Machine-learning estimates, not calculations

Compound; Method; Remark; W_sep [J/m2]
Pb(111) coating on PbO(001) (litharge type); estimated r2SCAN+rVV10; this method failed a lab check: a work of adhesion's change between two substrates; 0.4
Pnma LaGaO3(100) on P-4m2 InGaP2(112) [zincblende (110)]; estimated r2SCAN+rVV10; -; 1.5
Ta2Ni(211)/SrSn(010); estimated r2SCAN+rVV10; -; 1.7
Cmcm TiSi2(010) on Fm-3m Rh(111); estimated r2SCAN+rVV10; -; 5.1
Al(100)/Ni3Se2(10-11); estimated r2SCAN+rVV10; -; 1.5
Mo2N(100)/Zr3Al3C5(0001); estimated r2SCAN+rVV10; -; 2.9
F-43m SiGe(110) on P4/nmm WO3(001); estimated r2SCAN+rVV10; -; 1.1
P-421c Pd4S(110) on P-6m2 WC(10-11); estimated r2SCAN+rVV10; -; 4.3
Pbam Y4C5(100) on P4/mmm FePt(101); estimated r2SCAN+rVV10; -; 1.9
Sr(001) coating on Al2O3(01−12) (corundum structure); estimated r2SCAN+rVV10; this method failed a lab check: a work of adhesion's change between two substrates; 0.9
PrMg2(100)/NdCd(100); estimated r2SCAN+rVV10; -; 1.9
Pd3Sn(100)/ZrRu(100); estimated r2SCAN+rVV10; -; 4.6